Crystal  Symmetry  Method  Static dielectric constant ε_0
AlPS4  P222  ML-r²SCAN and r²SCAN+rVV10  4.9
Co2GaO6Pa  R3, rhombohedral  ML-r²SCAN, with HSE06's ε∞  17
VON  P21/c  ML-r2SCAN  35
Sc4Al4O11  Pm  ML-r²SCAN and PBEsol  22